Estimates, from a fitted model

Columns: ML-estimated formation enthalpy [eV per atom]; ML-estimated Debye temperature [K]
Cr4Si23 = -0.10 685
Ta0.95Zr0.05N1.02 = -1.22 457
samarium disulfide = -1.99 315
BiTeH = -0.01 148
KAsS3 = -0.61 196
Mn0.11Fe2.865S0.32O3.68 = -1.55 441
RhBi3 = -0.16 141
Sc3CaF11 = -4.23 470
Ca(YO2)2 = -3.74 493
SeFe4 = -0.08 287
Cd2GaI7 = -0.66 115
KGeAuI2Cl4 = -0.93 121
erbium aluminate = -3.77 598
TiSeO4 = -2.05 364
Co2P4O13 = -2.16 514
Rb2Mo3O10 = -2.09 224